- Sc6Ni9Sn3Se8S10 (P-4): ML-r²SCAN colour CIELAB (L*) 66
- H2PbC6SO4 (Pbcm): ML-r2SCAN+rVV10 minimum lattice thermal conductivity 0.72 W/(m K)
- HgCd2Se3 (Cc), Li on Hg's site: ML-r2SCAN+rVV10 with HSE06 band edges (remark: further charges may be stable) transition level below conduction band (0/-1) 0.9 eV
- MnGaZn (P4/nmm): ML-r²SCAN largest spin moment within a sphere 3.7 μB
- RbNiBe3Br9 (P-6c2): ML-r²SCAN r2SCAN gap without the coupling 2.4 eV
- Ti5CN4 (R-3m): ML-r2SCAN+rVV10 net magnetic moment 0.00 μB per atom
- Fe2PdAu (P-31m): ML-r²SCAN resistivity times mean free path along best axis 8 ×10⁻¹⁶ Ω m²
- Pt2AuAs (R-3c): ML-r²SCAN interband ε2 (0.75 eV) 39
- Au2Tc3O9 (Imma): ML-HSE volume 13 Å³ per atom
- K6NpO6 (R-3): ML-r²SCAN magnetisation 0.05 T
- Ca2CdSn3S6 (C2/m): ML-r2SCAN+rVV10 electron density of states mass 0.4 m_e
- Ta4Fe3Cd2 (I4/mmm): ML-r²SCAN largest atomic moment 2.1 μB